All values below are estimates from a machine-learned model of what the named method would give, not calculations or measurements. Some random noise has been added.

For a single Cr interstitial where Ti2Cu3 meets Si(001) (remark: an idealized interface), the segregation energy (best interface site versus semiconductor bulk, negative values favour pile-up) at the surrogate r2SCAN level of theory is -3.6 eV.
The entry for a single Nb interstitial at the interface that SiGe(001) forms with ZrGe (FeB type) (remark: an idealized interface) records the surrogate r2SCAN segregation energy (best interface site versus semiconductor bulk, negative values favour pile-up) as -2.74 eV.
Question: For a defect pair in bixbyite Y2O3 with a single Pt atom replacing Y next to the P-on-O substitution, what is the neutral complex binding energy in surrogate HSE06? Answer: 1.6 eV.
The surrogate r2SCAN+rVV10 data give the impurity-modified work of separation for TiN(001) deposited over Cl at 1/2 monolayer coverage on LaPO4(010) (monazite structure) (remark: this method failed a lab check: a work of adhesion's change between two substrates) as 0.27 J/m2.
The value we adopt for the surrogate r2SCAN best-site segregation energy of the N_Si substitutional defect in the interfacial region of ZrIr2/Si(001) (remark: an idealized interface) is -2.2 eV.
The sequential binding energy (energy with which the preformed neutral cluster holds one further neutral interstitial) obtained with surrogate HSE06 for an extra Co atom between lattice sites bound to a dopant-vacancy complex of composition Ga3V in silicon is 1.9 eV.
Result for Sc occupying one Mo site and a single S vacancy in adjacent positions in the monolayer MoS2 lattice, surrogate HSE06 level, pair binding energy (neutral charge states, negative if unbound): 1.8 eV.
In the case of a monovacancy with three N and one Sn substituted in its first shell in Ge (Fd-3m), the cluster binding energy (isolated neutral vacancy and dopants minus the neutral cluster) from surrogate HSE06 is about 5.77 eV.
If surrogate r2SCAN is used for the Li_i defect at the boundary between Si(001) and a film of ScPt3 (relaxed from COD 1523300) (remark: an idealized interface), the resulting dopant segregation energy (positive if the dopant prefers the semiconductor interior to every interface site) is -0.51 eV.
Turning to the V(110)/LaAlO3(11-20) (rhombohedral perovskite structure) junction incorporating an amount of B equivalent to 3/4 ML (remark: not checked against measurements), the surrogate r2SCAN relaxed adhesion energy (work per area to split the interface, minimized over which surface keeps the impurity) amounts to 1.6 J/m2.
In the surrogate r2SCAN description of a film of Re(0001) on tungsten carbide-type MoC(10-10) with a sheet density of 4.9e14 B atoms per cm² at the interface (remark: not checked against measurements), the relaxed separation work is about 4.27 J/m².
What does surrogate r2SCAN+rVV10 give for the work of separation (relaxed separated slabs minus the joined interface, per unit area, with the impurity on its preferred side) of Cr(110) on HfO2(-111) (baddeleyite structure) with Cl impurities at 9.2e14 cm⁻² where the two meet (remark: this method failed a lab check: a work of adhesion's change between two substrates)? about 0.36 J/m².
Surrogate HSE06 pair binding energy for the Mg_Ge substitutional defect and a single Ba atom replacing Ge side by side in SiGe (F-43m) (remark: all defects neutral): about 2.4 eV.
For the binding energy (separated minus paired, all defects neutral) of a single P atom replacing N and the Pt_Ga substitutional defect in adjacent positions in the wurtzite GaN lattice, surrogate HSE06 yields 2.1 eV.
